Output of a DFT surrogate for materials that may not exist:

Within ML-DFT (r2SCAN), a NbCr2 contact on AlGaAs2(110) is found to have an interface energy of 0.87 J/m². Within ML-DFT (r2SCAN), a Ti2Cu3 contact on GaN(10-10) is found to have an interface energy of -0.27 J/m². Within ML-DFT (r2SCAN), a GdSi contact on AlN(0001) is found to have an interface energy of 1.73 J/m². a PdSi contact on α-Ga2O3(0001) was studied in ML-DFT (r2SCAN), where its interface energy equals -0.43 J/m².